the La-Sc compound LaSc in #38 was studied in ML-r²SCAN, where its mean linear CTE at room temperature equals 11.4 ppm/°C.
Within ML-r2SCAN, quasi-harmonic to first order, Rb5Nd4Ge5PO19F2 in #1 is found to have an average linear CTE at room temperature (r2SCAN) of 11.0 ppm/°C.
Within ML-r²SCAN, HfMnSi in P-62m is found to have a mean linear CTE at room temperature of 8.6 ppm/°C.
ordered Sr0.5Ca0.5AgSb in #194 was studied in ML-r²SCAN, where its mean linear CTE at room temperature equals 17.1 ppm/°C.
GeAs2O7 in #4 was studied in ML-r2SCAN+rVV10, where its mean linear CTE at room temperature equals 5.8 ppm/°C.
the tantalum carbide TaC in #225 was studied in ML-r2SCAN, quasi-harmonic to first order, where its average linear CTE at room temperature (r2SCAN) equals 6.0 ppm/°C.
Within ML-r2SCAN, quasi-harmonic to first order, the cesium rubidium iron fluoride Cs2RbFeF6 in #225 is found to have an average linear CTE at room temperature (r2SCAN) of 27.3 ppm/°C.
Within ML-r2SCAN, quasi-harmonic to first order, YB3O6 in Cccm is found to have an average linear CTE at room temperature (r2SCAN) of 5.1 ppm/°C.